These calculated values have been blurred a little, so none is exact.

Note on P_C-V_Si in 4H-silicon carbide (remark: P_C–v_Si can rearrange into a lower defect; v_Si can rearrange into a lower defect): E_bind for P_C^• + V_Si′′′ → (P_C–V_Si)′′ (isolated defects minus complex) with approximate DFT-HSE06 is about 3.90 eV.
Within approximate DFT-r2SCAN, the interface segregation energy with respect to a bulk-like site in Si0.5Ge0.5 for lead replacing germanium or silicon at the interface of Si0.5Ge0.5 grown on (001)-oriented germanium (areal density 0.78 × 10¹⁴ cm⁻²) (remark: the alloy is an ordered stand-in) comes to about 0.0 eV.
Density functional theory with approximate DFT-r2SCAN puts the band offset shift (Al0.25Ga0.75N − GaN) for B substituting for Al or Ga at the Al0.25Ga0.75N/GaN(0001) interface (areal density 0.71 × 10¹⁴ cm⁻²) at 0.02 eV.
Based on approximate DFT-HSE06, the E_bind for F_O′ + H_i′ → (F_O–H_i)′′ (isolated defects minus complex) for F_O-H_i in monoclinic hafnia (No. 14) is estimated at 0.5 eV.
The approximate DFT-r2SCAN prediction for the site energy when replacing gallium in the interior of Al0.5Ga0.5As, with the main interface site taken as zero of Mg substituting for Al or Ga at the Al0.5Ga0.5As/GaAs(001) interface (areal density 1.56 × 10¹⁴ cm⁻²) is 0.09 eV.
With the approximate DFT-r2SCAN functional, the diffusion activation energy Q for vacancy-assisted diffusion of substitutional silicon on cobalt sites in hcp cobalt (No. 194) works out to 2.9 eV.
